Estimates, from a fitted model

# ML-estimated band gap [eV]; ML-estimated volume per atom [Å³]; ML-estimated coefficient of thermal expansion [10⁻⁶/K]; ML-estimated Debye temperature [K]; ML-estimated thermal conductivity [W/m·K]
In$_{8}$As$_{2}$S$_{15}$, 2.19 23.3 14.4 229 1.0
Pb$_{0.69}$Sr$_{0.31}$S, 1.67 26.4 18.4 218 1.0
NiC$_{2}$O$_{2}$N$_{2}$ [C2/m, monoclinic], 3.47 11.75 14.9 387 5.6
Rb$_{2}$SnI$_{0.31}$Cl$_{5.69}$, 3.60 29.9 37.9 150 0.72
Rb$_{3}$Te$_{3}$PO$_{13}$, 3.22 15.41 16.1 324 1.5
Cu$_{7}$BaK$_{3}$Se$_{6}$, 1.33 22.4 27.7 205 0.57
CuGa$_{0.14}$In$_{0.86}$Se$_{2}$, 1.07 23.9 8.7 227 3.5
Be$_{0.24}$Zn$_{0.76}$O, 4.03 10.58 6.1 514 15